Machine-learning estimates, not calculations

an In(101)/MnTiO$_3$(0001) stack was studied in ML-estimated r²SCAN+rVV10 (remark: this method failed a lab check: work of separation), where its work of separation W$_{sep}$ equals 0.88 J m-2.
Within ML-estimated r²SCAN+rVV10, a VRh$_3$(111)/Nb(111) stack is found to have a work of separation W$_{sep}$ of 4.39 J m-2.
a TiAl$_3$(112)/Co$_2$B(211) stack was studied in ML-estimated r²SCAN+rVV10, where its work of separation W$_{sep}$ equals 4.07 J m-2.
Within ML-estimated r²SCAN+rVV10, a PrB$_6$(111)/NiB(010) stack is found to have a work of separation W$_{sep}$ of 2.04 J m-2.